Estimates for ideal, clean interfaces

Compound  Functional  Separation work [J/m²]
orthorhombic Ir2Si(010) with a hexagonal MnBi(10-10) overlayer  estimated r2SCAN+rVV10  2.35
tetragonal CoSn2(100) with a trigonal PtSe2(0001) overlayer  estimated r2SCAN+rVV10  0.62
orthorhombic YSi(111) with a body-centered tetragonal In(001) overlayer  estimated r2SCAN+rVV10  1.37
fcc Rh(110) with a cubic CoSi2(111) overlayer  estimated r2SCAN+rVV10  4.41